Estimated by a model fitted to DFT

Crystal, Functional, Remark, W_sep [J m-2]
monoclinic scandium disilicate (110) covered by cubic zirconium nitride (100), surrogate r2SCAN+rVV10, this method failed a lab check: work of separation, 1.64
C2/m CuAl(001) on Pa-3 PdSb2(110), surrogate r2SCAN+rVV10, -, 2.19
rutile-type ruthenium dioxide (110) covered by L12 ScRh3(100), surrogate r2SCAN+rVV10, -, 3.51
cubic copper tantalum sulfide (100) covered by kesterite-type CZTS(001), surrogate r2SCAN+rVV10, -, 1.24
P6/mmm NdGa2(0001) on R-3m CdCl2(0001), surrogate r2SCAN+rVV10, this method failed a lab check: work of separation, 1.13
palmierite-type barium orthovanadate (0001) covered by tetragonal tin dioxide (101), surrogate r2SCAN+rVV10, -, 0.77
Fm-3m Au(111) on I4/mmm Ba2ZrO4(110), surrogate r2SCAN+rVV10, this method failed a lab check: work of separation, 0.86
trigonal thulium oxysulfide (0001) covered by rhombohedral MgAl2Se4(0001), surrogate r2SCAN+rVV10, -, 0.41